Estimated by a model fitted to DFT

Crystal  Symmetry  System  Functional  Migration barrier [eV]
Sc2O3  Ia-3  La migration by the interstitial mechanism, bixbyite, charge +3  estimated HSE06  2.31
zinc-blende ZnSe  F-43m  W–vacancy pair moving on the Zn sublattice, -1 charge state  ML-estimated r2SCAN  1.82
zinc-blende ZnS  F-43m  Sc–vacancy pair moving on the Zn sublattice, -1 charge state  estimated r2SCAN  1.43
wurtzite beryllia  P6_3mc  Cl–vacancy pair moving on the O sublattice, +3 charge state  ML-estimated HSE06  2.63
rutile germania  P4_2/mnm  Mo_i migration, +6 charge state  surrogate r2SCAN  1.66
CdTe  F-43m  W migration by the vacancy mechanism, zinc-blende, on Cd's site, paired with a vacancy of Cd, charge +2  surrogate HSE06  2.03
fluorite-type cobalt disilicide  Fm-3m  As–vacancy pair moving on the Si sublattice  surrogate r2SCAN  1.98
tetragonal zirconium dioxide  P4_2/nmc  Fe_i migration, neutral  ML-predicted r2SCAN  1.39
LiTaO3  R3c  Sn migration by the interstitial mechanism, rhombohedral, charge +2  estimated r2SCAN  1.8
TiO2  P42/mnm  F migration by the interstitial mechanism, rutile, charge +1  estimated r2SCAN  1.53
β-gallium(III) oxide  C2/m  Te_i migration, +6 charge state  estimated r2SCAN  2.38
3C-silicon carbide  F-43m  F_i migration, +1 charge state  surrogate r2SCAN  2.24
wurtzite aluminum nitride  P6_3mc  Pd_i migration, +2 charge state  estimated r2SCAN  1.53
tetragonal STO  I4/mcm  Se–vacancy pair moving on the O sublattice, +2 charge state  estimated HSE06  1.14
zinc-blende ZnTe  F-43m  S–vacancy pair moving on the Te sublattice, +2 charge state  estimated r2SCAN  1.46
bulk 2H-tungsten diselenide  P6_3/mmc  As_i migration, -1 charge state  ML-HSE06  1.12